Rough figures, taken from calculations and perturbed at random

Q: What does approximate hybrid DFT (HSE06) give for diffusion of interstitial copper in Si2N2O (Cmc21) (orthorhombic, charge state 0, unpaired electrons: 1)?
A: The migration barrier (along [0 0 1]) is 0.03 eV.

Task: estimate the approximate DFT (r2SCAN) result for diffusion of interstitial boron in NiSi (Pnma) (orthorhombic).
Answer: migration barrier (along [1 0 0]) 1.01 eV